A fitted model's guesses for known or invented materials

When a (0001) slab of GaAl4As5 (space group P3121, no. 152) (from the bulk band edges) is calculated with ML-r2SCAN+rVV10, the VBM depth below vacuum is 5.38 eV.
When a (001) slab of C10H7Br2NO3S (space group P-1, no. 2) (from the bulk band edges) is calculated with ML-r2SCAN+rVV10, the VBM depth below vacuum is 5.87 eV.